# A fitted model's guesses for materials that may not exist (not calculations)

- HfMo2/Si (001) interface, with Hf segregation: ML-r2SCAN with HSE06 band edges (remark: this method failed a lab check) barrier height ΦBp 0.79 eV
- Ge2ON2 (Cmc21): ML-HSE06, of the electrons alone, at long wavelengths Δn 0.109
- Ca4ZnSn2 (R-3m): ML-r2SCAN absorptive part of the interband relative permittivity at 3 eV 11.7
- CsSrCl3 (Pnma): ML-r2SCAN+rVV10 c-axis electron effective mass 0.41 mₑ
- Sc6ZrSn (P4/mmm): ML-r2SCAN average imaginary part of the interband relative permittivity (800–2500 nm) 40.0
- Sc2VCdFe6Cu3O18 (P-1): ML-HSE06 Δn 0.149
- SrSnAs2 (P21/c): ML-GW (G₀W₀@r2SCAN) predicted band gap in the presence of spin-orbit coupling 1.17 eV
- interface between Ag (111) and pseudobrookite-structured Ta3N5 (011): ML-r2SCAN+rVV10 interface distance d_int 1.58 Å
- Zr8Ir2ZnC8 (I4/mmm): ML-r2SCAN absolute spin polarisation at the Fermi level 3.6 %
- Ca3Zn2O5 (C2/m): ML-r2SCAN magnetization M 0.000 Bohr magnetons per atom
- Si(OH)F (Pnma): ML-r2SCAN vibrational free energy at 298 K 103 meV per atom
- Zn3Sb2O8 (P21/c): ML-PBEsol+U ωLO,max 767 cm^-1
- Ga4AlSb5 (R3m), tin replacing aluminum (Sn_{Al}), optimal growth conditions for forming the defect: ML-r2SCAN+rVV10 with HSE06 band edges (remark: further charges may be stable) defect formation energy at the valence band maximum (q = 0) 0.98 eV
- Ta2NiCoO6 (R-3): ML-r2SCAN+U crystallographic density Dx 8.62 g cm⁻³
- Pr8Al4Ni10Pd3Pt2 (C2/m): ML-r2SCAN R(450 nm) 53.1 %
- InAl3P3As (P63mc): ML-HSE06 crystallographic density Dx 3.35 g cm⁻³